# Predictions of a model fitted to DFT for real and hypothetical materials

Co3O2F4 (P21, No. 4); ML-r²SCAN+U; estimated min. direct gap: 1.0 eV
cesium silver bismuth oxide (CsAgBi2O4) (C2/m, No. 12); ML-HSE06 hybrid DFT; estimated min. direct gap: 3.1 eV
MnGe15Bi2Te4S18 (Pnma); ML-HSE06 hybrid DFT; estimated min. direct gap: 1.3 eV
NaGaSeS (Cc, No. 9); ML-r2SCAN meta-GGA; estimated min. direct gap: 2.9 eV